# Estimates from a network trained on simulations for real and hypothetical materials

formula, space group, system, method, result
Ca2LaCu9, "R-3m, no. 166", -, ML-DFT (r2SCAN), bare plasma frequency ωpl 3.74 eV
1L-α-In2Se3 (tetrahedral In down) in contact with Al(110), -, -, ML-r2SCAN+rVV10, unrelaxed separation energy per unit area 0.71 J m-2
LiMgLaO3, "Pca2_1, no. 29", -, ML-DFT (r2SCAN), hole effective mass 2.18 m₀
Cd2MgS3, "Cmc2_1, no. 36", -, ML-G0W0 with spin-orbit coupling, predicted bandgap 3.40 eV
Ba4PdGa2S6F4, "Cmce, no. 64", "(0 0 1) slab, from the bulk band edges", ML-hybrid DFT (HSE06), ionization potential (IP) 5.69 eV
ScRhZnGa, "F-43m, no. 216", -, ML-DFT (r2SCAN), ΔEf -0.65 eV/atom
CeGe2Pd6, R32, "neutral Pd vacancy, Pd-rich", ML-DFT (r2SCAN), defect formation enthalpy ΔHf 0.99 eV
cubic LiBr(110) on top of cubic SiC2N4(100), -, -, ML-r2SCAN+rVV10 with HSE06 band edges, valence band offset of the film with respect to the substrate 0.20 eV